Learned estimates of DFT results for materials that may not exist:

P-6m2 TaN(10-10) on P4/nmm CaHCl(001) by ML-r²SCAN+rVV10 with HSE06 band edges (remark: this method failed a lab check) → n-type SBH 3.39 eV
MgCu2-type ScNi₂ (111)/tetragonal NbO₂ (101) by ML-r²SCAN+rVV10 with HSE06 band edges (remark: this method failed a lab check) → n-type SBH 0.38 eV